Surrogate-model predictions for materials that may not exist:

We ran ML-DFT (r2SCAN) on amorphous Y82Al18 oxynitride with 48% N (remark: a learned potential made the glass) and found that its total dielectric constant (electronic + ionic) is 20. We ran ML-DFT (r2SCAN) on amorphous Zr34Al30Y23Ti13 oxide (remark: a learned potential made the glass) and found that its total dielectric constant (electronic + ionic) is 18. We ran ML-DFT (r2SCAN) on non-crystalline Al-Y-Ti-O (cation ratio Al:Y:Ti = 75:20:5) (remark: a learned potential made the glass) and found that its total dielectric constant (electronic + ionic) is 11. We ran ML-DFT (r2SCAN) on non-crystalline B30.5Al11.9O45.5N12.1 (remark: a learned potential made the glass) and found that its total dielectric constant (electronic + ionic) is 5.1. When non-crystalline Al25.4Hf15.6O38.3N20.6 is calculated with ML-DFT (r2SCAN) (remark: a learned potential made the glass), the total dielectric constant (electronic + ionic) is 14. When non-crystalline Si24.9Lu14O41.5N19.5 is calculated with ML-DFT (r2SCAN) (remark: a learned potential made the glass), the total dielectric constant (electronic + ionic) is 10. When amorphous Ti82Hf18 oxide is calculated with ML-DFT (r2SCAN) (remark: a learned potential made the glass), the total dielectric constant (electronic + ionic) is 29. When amorphous La67Fe27N6 oxide is calculated with ML-DFT (r2SCAN) (remark: a learned potential made the glass), the total dielectric constant (electronic + ionic) is 23. When non-crystalline Hf-Ti-B-Si-O (cation ratio Hf:Ti:B:Si = 70:13:10:7) is calculated with ML-DFT (r2SCAN) (remark: a learned potential made the glass), the total dielectric constant (electronic + ionic) is 17. We ran ML-DFT (r2SCAN) on amorphous Al69Zr23Sr8 oxide (remark: a learned potential made the glass) and found that its total dielectric constant (electronic + ionic) is 12. We ran ML-DFT (r2SCAN) on glassy Hf0.65Y0.19Al0.16O1.52N0.21 (remark: a learned potential made the glass) and found that its total dielectric constant (electronic + ionic) is 19. We ran ML-DFT (r2SCAN) on non-crystalline Si-Na-B-O (cation ratio Si:Na:B = 68:21:11) (remark: a learned potential made the glass) and found that its total dielectric constant (electronic + ionic) is 4.8.